A fitted model's guesses (not first-principles results):

The (100) facet of HgFe(SeTe₄)F·2H₂O (space group #11) (from the bulk band edges) was studied in ML-r2SCAN+U, where its ionization potential equals 5.09 eV. Within ML-r2SCAN+rVV10 with HSE06 band edges, interstitial Bi in BiMg3I3 (space group P4/nmm) (remark: further charges may be stable) is found to have a transition level above valence band (+1/0) of 0.89 eV. Within ML-HSE06, Sc2Ga3Sn2P8Au3 (space group P1) is found to have a predicted band gap of 0.41 eV. Within ML-r2SCAN, MnPd₂ (space group #71) is found to have a resistivity at 300 K of 11.9 μΩ cm. The (010) facet of Y₈P₃S₄ (space group #12) was studied in ML-r2SCAN+rVV10, where its work function equals 2.81 eV. K₂GaIO₆ (space group #162) was studied in ML-r2SCAN+U, where its shear modulus equals 35.1 GPa. Within ML-r2SCAN, a W/diamond(100) stack is found to have an interface energy of 4.42 J/m². C₃H₇O₂N (space group #2) was studied in ML-r2SCAN, where its mean electron effective mass equals 3.8 electron masses. Within ML-HSE06, O at the F position in KY₃F₁₀ (space group #225) (remark: further charges may be stable) is found to have a transition level above valence band (0/-1) of 3.58 eV. Within ML-r2SCAN, Y₃V₂ (space group #127) is found to have a shear modulus of 24.4 GPa. Within ML-r2SCAN, crystalline TaWN₂ on amorphous Al₂O₃ (remark: a learned potential made the glass) is found to have a unrelaxed work of separation of 1.18 J/m². Within ML-r2SCAN+rVV10, the (132) facet of Ru₂SiO₇ (space group #17) is found to have a surface energy of 1.27 J/m². Within ML-r2SCAN, the (121) surface of YAlO3 (space group Pnma) is found to have an adsorption energy of H2O by r2SCAN of -1.24 eV. Within ML-r2SCAN, the (100) facet of Hf₆Mg₂Zr₃FeN₇ (space group #12) is found to have an adsorption energy of H by r2SCAN of -1.07 eV. Within ML-HSE06, PaFe₂Co₄TeO₁₂ (space group #2) is found to have a predicted band gap of 2.41 eV. FeSbO₂At (space group #11) was studied in ML-HSEsol, where its formation energy equals -1.00 eV per atom. TiHfPo4 (space group I41md) was studied in ML-r2SCAN+rVV10, where its bulk modulus equals 34.8 GPa. Within ML-RPBE, the (011̄3) facet of Ti₅HgPbB₈ (space group #156) is found to have an adsorption energy of H by RPBE of -0.66 eV. Cd₃Ga on amorphous Al₂O₃, with 4.5 interfacial O atoms per nm² was studied in ML-r2SCAN (remark: a learned potential made the glass), where its unrelaxed work of separation equals 2.56 J/m². NaMgScWN₄ (space group #7) was studied in ML-HSE06, where its electronic permittivity equals 4.90. The (110) facet of Mo₃Si₂ (space group #127) was studied in ML-r2SCAN, where its work function equals 4.78 eV. Within ML-r2SCAN, Be₃Ir on amorphous SiO₂ (remark: a learned potential made the glass) is found to have a unrelaxed work of separation of 2.39 J/m². amorphous Ca₀.₆La₀.₄O₁.₂ on 4H-SiC was studied in ML-r2SCAN with hybrid band edges (remark: a learned potential made the glass; this method failed a lab check), where its electron barrier equals -0.40 eV. the InₓGa₁₋ₓAs (x = 0.375)/In₀.₁₈₇₅Al₀.₈₁₂₅As₀.₈₇₅Sb₀.₁₂₅ heterojunction, coherently strained to (001)-oriented ZnTe was studied in ML-HSE06 + SOC (remark: this method failed a lab check), where its hole barrier from the first layer into the second equals 0.28 eV. Within ML-r2SCAN+rVV10, SbPtAs (space group #198) (remark: without LO-TO splitting) is found to have a highest zone-center phonon frequency of 238 cm⁻¹. Al0.6875Ga0.3125N/In0.3125Al0.5625Ga0.125N on AlN(0001) was studied in ML-HSE06 + SOC (remark: this method failed a lab check), where its electron barrier from the first layer into the second equals -1.28 eV. Within ML-r2SCAN+rVV10, bilayer Zr5As2S4 (remark: this method failed a lab check) is found to have a work of separation of 0.378 J/m². MgZn7In3O19 (space group P1) was studied in ML-r2SCAN (remark: without LO-TO splitting), where its highest zone-center phonon frequency equals 1055 cm⁻¹. Within ML-HSE06 + SOC, the GaAs₁₋ₓSbₓ (x = 0.25)/AlP₁₋ₓSbₓ (x = 0.625) heterojunction, coherently strained to (001)-oriented In₀.₈₁₂₅Al₀.₁₈₇₅As (remark: this method failed a lab check) is found to have a hole barrier from the first layer into the second of 0.40 eV. Within ML-r2SCAN, the (110) facet of Sc₃TlSr₂ (space group #215) is found to have a surface energy of 0.69 J/m². Within ML-r2SCAN, a Hf₅Ga₃/Si(110) stack, with interfacial In is found to have an interface energy of 0.43 J/m². Within ML-r2SCAN, a TiNi₃/AlAs(110) stack is found to have an interface energy of 1.18 J/m².